Machine-learning estimates, not calculations

With surrogate r²SCAN, we obtain for boron-vacancy-assisted migration of boron-site silver in zinc blende BAs (q=+1) a migration barrier of 3.39 eV.
Calculations on Cd on In's site next to interstitial O in bixbyite In2O3 in Ia-3 with ML-estimated HSE06 yield a binding energy Eb (Cd_In⁰ + Oᵢ¹⁺ ⇌ (Cd_In-Oᵢ)¹⁺, isolated defects minus complex) of 1.26 eV.
With surrogate HSE06, we obtain for W on Zr's site next to interstitial Ni in monoclinic ZrO2 in P21/c (remark: shallow levels aren't counted) an ε(4+/3+) − Ev of 1.81 eV.
With estimated HSE06, we obtain for a pair made of a beryllium-for-titanium substitution and an aluminum-for-titanium substitution in rutile TiO₂ a binding energy Eb (Al_Ti⁰ + Be_Ti¹⁺ ⇌ (Al_Ti-Be_Ti)¹⁺, isolated defects minus complex) of 0.73 eV.
Calculations on O on C's site next to interstitial Ni in 4H-SiC in P63mc with ML-predicted HSE06 yield a binding energy Eb (neutral defects, isolated defects minus complex) of 1.32 eV.
Calculations on Snᵢ migration in orthorhombic Si₂N₂O (q=+2) with surrogate r²SCAN yield a migration barrier of 0.96 eV.
Calculations on a pair made of a tungsten-for-lanthanum substitution and a selenium-for-oxygen substitution in hexagonal La₂O₃ with ML-estimated HSE06 yield a binding energy Eb (neutral defects, isolated defects minus complex) of 1.11 eV.
With estimated HSE06, we obtain for Be on Cu's site next to interstitial K in Cu2O in Pn-3m a binding energy Eb (EF at midgap, isolated defects minus complex) of -0.26 eV.
With surrogate HSE06, we obtain for Sc on Ca's site next to Y on Ca's site in CaF2 in Fm-3m a binding energy Eb (Sc_Ca⁰ + Y_Ca¹⁺ ⇌ (Sc_Ca-Y_Ca)¹⁺, isolated defects minus complex) of 0.23 eV.
Calculations on a pair made of a selenium-for-oxygen substitution and a carbon-for-oxygen substitution in quartz (SiO₂) in P3₂21 with surrogate HSE06 yield a binding energy Eb (C_O⁰ + Se_O⁰ ⇌ (C_O-Se_O)⁰, isolated defects minus complex) of 1.01 eV.
With estimated r²SCAN, we obtain for Tiᵢ migration in monoclinic HfO₂ (q=0) a migration barrier of 2.69 eV.
Calculations on a pair made of a tantalum-for-gallium substitution and a molybdenum-for-gallium substitution in GaN with ML-HSE06 (remark: shallow levels aren't counted) yield an ε(4+/3+) − Ev of 0.6 eV.